Approximate values: calculated results with some random noise added.

According to approximate HSE06, the (-1/-2) thermodynamic transition level above the valence band edge for Zn on Ga's site next to Zn on Ga's site in beta-Ga2O3 (C2/m) equals 1.79 eV.
System: the complex formed by C at the N position and Ge at the Al position in aluminium nitride; functional: approximate r2SCAN; (0/-2) thermodynamic transition level above the valence band edge: about 4.86 eV.
For the complex formed by F at the O position and N at the O position in rutile stannic oxide, the binding energy of the complex (energy cost of separating the pair) for E<sub>F</sub> at the CBM at the approximate HSE06 level of theory is 0.69 eV.
Estimated work of separation for Sb(0001) on MoB(112) (α-MoB structure) (approximate r²SCAN+rVV10): 1.4 J/m2.
